These calculated values have been blurred a little, so none is exact.

The pairing energy (positive if bound) for neutral defects for Al_{Ge}-F_{O} in tetragonal GeO2, according to approximate HSE06 hybrid DFT, is 4.7 eV.
The short answer is that the approximate r2SCAN meta-GGA E_m (3D, upper bound) for As migration by the interstitial mechanism in HfZrO4 (Pc, ordered ferroelectric, charge +5) is about 3.9 eV.
The maximum saddle-point energy of jumps in which the solute moves for migration of the Ag_{Au}–V_{Au} pair in fcc Au (Fm-3m), according to approximate r2SCAN meta-GGA, is about 0.37 eV.
For the VBO (film − the substrate) for orthorhombic InGaN2(100) [wurtzite (11-20)] on an antifluorite K2Te(110) substrate, the approximate r2SCAN+rVV10 with HSE06 band edges value is about 0.09 eV.
Based on approximate r2SCAN meta-GGA, the maximum saddle-point energy of jumps in which the solute moves for migration of the La_{In}–V_{In} pair in bixbyite In2O3 (Ia-3, triply negative) is estimated at about 1.83 eV.
System: 1L-Mo0.5W0.5Se2/1L-CdI2 (remark: this method failed a lab check: barrier for holes); functional: approximate r2SCAN+rVV10 with HSE06 band edges; VBO (bottom layer − the top layer): -1.17 eV.
In the approximate HSE06 hybrid DFT description of N_{i}-N_{i} in alpha-GaN, the pairing energy (positive if bound) for neutral defects is 1.73 eV.
If approximate HSE06 hybrid DFT is used for W_{Mo}-V_{Mo} in 2H-MoS2, the resulting pairing energy (positive if bound) for neutral defects is about -0.14 eV.
The approximate r2SCAN+rVV10 with HSE06 band edges result for the VBO (film − the substrate) of orthorhombic SrCaSi(100) on a cubic Si(111) substrate is about 0.40 eV.
Within approximate r2SCAN (VASP, relaxed, spin orbit: False), the E_seg relative to the bulk for a substitutional antimony impurity at the a-Ti0.50(Si,Ge)0.50-on-Si0.5Ge0.5 contact (sample 9, atomic plane 4, Si site 1, first shell of 3 Ge and 1 Si) comes to about -0.44 eV.
For Ge_{Al}-Sc_{Al} in wurtzite AlN (P63mc), we find the approximate HSE06 hybrid DFT pairing energy (positive if bound) for Fermi level in the middle of the gap to be about -0.30 eV.
Q: What is the approximate r2SCAN meta-GGA segregation energy relative to bulk silicon for the Br interstitial at the interface between Si0.5Ge0.5 and the Si(111) substrate (at a coverage of 1.95 × 10¹⁴ atoms cm⁻²) (remark: another sort of site lies lower; the alloy is an ordered stand-in)? A: -0.30 eV.
As for monolayer MoSi2N4 contacted by Ti(0001), the unrelaxed work of separation W_sep with approximate r2SCAN+rVV10 comes out at about 1.3 J/m².
